formula, symmetry, method, 11 component of the elastic stiffness tensor in Voigt notation [GPa]
Ba2AlCu2Si7Ir3, "I-4m2, No. 119", ML-DFT-r2SCAN, 199
Ca2NiAu3Mg4, "P-4m2, No. 115", ML-DFT-r2SCAN, 74
La3Er2MgGa3Pt19, "Cm, No. 8", ML-DFT-r2SCAN, 242
Ba2MnOs3O12, "R-3m, No. 166", ML-DFT-r2SCAN, 207
CsKGe2Cl6, I-42m, ML-r²SCAN+U+rVV10, 25
Lu3Pt2Ir, "P4/mmm, No. 123", ML-DFT-r2SCAN, 192
Nb4GeC2Cu, "P-6m2, No. 187", ML-DFT-r2SCAN, 291
EuCr(PO4)2, "C2/c, No. 15", ML-r²SCAN+U, 171
SrRhNiB2, "I-4m2, No. 119", ML-DFT-r2SCAN, 237
Zr2Bi3Ru4, "P4mm, No. 99", ML-r²SCAN+rVV10, 181
La5Al3Ga2Si6Pt12, "P-4m2, No. 115", ML-DFT-r2SCAN, 214
Pt2AlSn, "P21/m, No. 11", ML-DFT-r2SCAN, 207
Pd4In3, R-3, ML-DFT-r2SCAN, 191
AgPt3S6, "Cmmm, No. 65", ML-DFT-r2SCAN, 186
CsAuPo, "Pmma, No. 51", ML-r²SCAN+rVV10, 28
Ag2HgSiS2Se2, "Fmm2, No. 42", ML-r²SCAN+rVV10, 83
Ti4WGe3, "I4/mcm, No. 140", ML-DFT-r2SCAN, 298
Hf5Nb6Si2O6, "C2/m, No. 12", ML-DFT-r2SCAN, 335
Al6In2Ga6CuSb2, Im-3m, ML-DFT-r2SCAN, 89
Zn7Pb2, I41/amd, ML-DFT-r2SCAN, 89
CrV2Se2S4, "Pc, No. 7", ML-r²SCAN+rVV10, 67
Ti15NbIn6N16, "P21/m, No. 11", ML-DFT-r2SCAN, 320
InAl3Sb4, "P-43m, No. 215", ML-r²SCAN+rVV10, 82
Y5Ru6As, "P3m1, No. 156", ML-DFT-r2SCAN, 193
MoPd5, "P-62m, No. 189", ML-DFT-r2SCAN, 318
RbCu4O3, "P4/mmm, No. 123", ML-DFT-r2SCAN, 120
Zr17Mn5Ga3Sn12, "P63/mcm, No. 193", ML-DFT-r2SCAN, 213
Ta6Be3Ga5C, "P-1, No. 2", ML-DFT-r2SCAN, 356
BaMg3Ni2, "R3m, No. 160", ML-DFT-r2SCAN, 68
Al2SnI8, "C2/m, No. 12", ML-r²SCAN+rVV10, 15
Sr2TaO3N, "Cmcm, No. 63", ML-DFT-r2SCAN, 250
Hf2TaSb4, Fd-3m, ML-DFT-r2SCAN, 129